Every entry in this file is a machine-learned estimate of what the listed functional would return, not a calculated or measured result. Some random noise has been added.

For the segregation energy (energy change on moving the dopant from inside the semiconductor to its most stable interface site) for substitutional P on the Si site at an interface site in the Mo3Ge/Si(111) stack (remark: an idealized interface), the ML-estimated r2SCAN value is -0.28 eV.
For the segregation energy (energy change on moving the dopant from inside the semiconductor to its most stable interface site) of one Sn atom in place of a host Ge atom at the buried interface of ErGa3-covered Ge(001) (remark: an idealized interface), ML-estimated r2SCAN yields about -0.23 eV.
If ML-estimated r2SCAN is used for the Cr_i defect at the junction of Mo3Ge and Si(001) (remark: an idealized interface), the resulting energy of segregation (dopant at the optimal interface site minus dopant in the semiconductor) is about -3.00 eV.
In the case of one S atom in an interstitial position as a nearest neighbour of Li substituting for Mo in bulk 2H-MoS2, the pair binding energy (energy of the isolated neutral defects minus that of the neutral pair) from ML-estimated HSE06 is about 1.08 eV.
Density functional theory with ML-estimated HSE06 puts the full dissociation energy (cost of separating the cluster into a vacancy and individual dopants, all neutral) for a dopant-vacancy complex of composition Si3PV in Ge at about 1.2 eV.
The predicted work of separation for the Au(111)-on-ReO3(110) (rhenium trioxide structure) interface carrying a sheet density of 1.4e15 S atoms per cm² (remark: not checked against measurements), using ML-estimated r2SCAN, is 0.2 J/m2.
If ML-estimated HSE06 is used for vanadium at a site normally held by Ga next to a single P vacancy in GaP (F-43m), the resulting defect-pair binding energy (all species neutral, positive for attraction) is 1.6 eV.
The ML-estimated HSE06 value of the binding energy (separated minus paired, all defects neutral) for one Sc atom in place of a host B atom and La on the B sublattice on neighbouring sites in BN (F-43m) is about -0.25 eV.
Result for the Ti_i defect as a nearest neighbour of the Cd-on-Si substitution in 4H-SiC, ML-estimated HSE06 level, pair dissociation energy (energy needed to split the neutral pair into isolated neutral defects): 3.91 eV.
For the O vacancy in bixbyite Y2O3 after capturing the Cu interstitial, ML-estimated HSE06 gives the pairing energy (isolated neutral defects minus neutral pair, positive if bound) as 2.9 eV.
